Estimates, from a fitted model

# ML-estimated band gap [electronvolts]; ML-estimated Debye characteristic temperature [kelvins]; ML-estimated thermal conductivity [W/(m K)]
Ba3S8Si2Sn = 2.8, 226, 0.68
Cs6FHo21S34 = 2.4, 243, 1.3
Cs2SnI5.9Br0.1 = 1.3, 99.0, 0.41
Si0.92Au0.08C = 2.1, 857, 36
Er1.8Al0.2SrO4 = 5.5, 410, 1.8
Ba3Dy2P4S9.76O6.24 = 3.8, 266, 1.2
ErFe2KO5 = 1.9, 440, 4.4
Zn0.08Be2.92N2 = 3.9, 1228, 21